Machine-learning estimates for possibly hypothetical materials (not calculations):

compound & space group & system & method & remark & transition level ε(0/1-) measured from the VBM [eV] \\
\hline
RbTmO2 & R-3m & vanadium incorporated on the Tm sublattice & ML-DD-RSH-CAM & further charges may be stable; 4f levels left out & 4.64 \\
In7GaAs8 & F-43m & Al incorporated on the Ga sublattice & ML-hybrid DFT (HSE06) & further charges may be stable & 0.97 \\